Estimates from a network trained on simulations for known or invented materials (not calculations):

Crystal; Theory; Remark; Electron barrier [eV]
O-terminated diamond(110) with a Pt overlayer; ML-r²SCAN with HSE06 band edges; this method failed a lab check; 2.82
AlN(0001) with a Ta3B4 overlayer; ML-r²SCAN with HSE06 band edges; this method failed a lab check; 2.83